# Estimates from a network trained on simulations

Task: estimate the ML-r2SCAN result for KScS₂ (space group R3̄m).
Answer: static relative permittivity 12.8

Q: What does ML-r2SCAN+U and HSE06 give for CuIrAsO₆ (space group C2/c)?
A: The static relative permittivity is 15.8.

Task: estimate the ML-r2SCAN result for Cd₄B₆O₁₂S (space group P1̄).
Answer: static relative permittivity 9.1

Task: estimate the ML-r2SCAN result for PbSe2O8 (space group C2/c).
Answer: static relative permittivity 9.5